trigonal Cs3Hf3MnTc2N12 (space group P-3, no. 147), (0001) surface plane / ML-r²SCAN+rVV10 / ionization potential: 3.09 eV
non-crystalline lanthanum silicon titanium oxynitride (Si/(La+Si+Ti) = 0.33, Ti/(La+Si+Ti) = 0.1, N/(N+O) = 0.33) / ML-hybrid DFT (HSE06) (remark: a learned potential made the glass) / estimated gap with tail states: 3.71 eV